crystalline Zr3WC4/Al2O3 gate stack, with 2 O/nm² at the interface; ML-DFT (r2SCAN) (remark: a learned potential made the glass; this method failed a lab check); effective work function: 4.9 eV
amorphous SiO2–HfO2 dielectric stack incorporating a layer of Ta–Y–O with cation fractions of 75% Ta and 25% Y; ML-DFT (r2SCAN) (remark: a learned potential made the glass; this method failed a lab check; the HfO2 is largely crystalline); threshold shift: -0.17 V
NiSi2(111) contact to 1L SnSe; ML-r2SCAN+rVV10 with HSE06 band edges (remark: this method failed a lab check); electron barrier: 0.8 eV
C3Cu3Ga (C2/m); ML-DFT (r2SCAN); predicted band gap: 0.0 eV
monolayer PbI2 on NiTe2; ML-r2SCAN+rVV10; unrelaxed work of separation: 0.2 J/m²
Sr2TaNiGe4Ru2 (Pm); ML-DFT (r2SCAN); phonon-limited resistivity at 300 K: 52 μΩ cm
Nb7Ni9 (I4/mmm); ML-DFT (r2SCAN); bulk modulus: 212 GPa
(1 1 0)-oriented HgGa6ThAs8 surface (F-43m); ML-DFT (r2SCAN); ionization energy: 4.9 eV
(1 1 0)-oriented Ca5Ge2P6 surface (Pbam), from the bulk band edges; ML-r2SCAN+rVV10; ionization energy: 2.2 eV
(3 1 1)-oriented PtPd2Zr surface (Fm-3m); ML-DFT (r2SCAN); work function: 4.2 eV
melt-quenched amorphous Si–Ba–O (30.3 at.% Si, 4.5 at.% Ba and 65.2 at.% O); ML-r2SCAN+rVV10 (remark: a learned potential made the glass); density: 2.8 g/cm³
Ba3Sr2Ga5Cu5P10 (C2/m); ML-hybrid DFT (HSE06); predicted band gap: 0.5 eV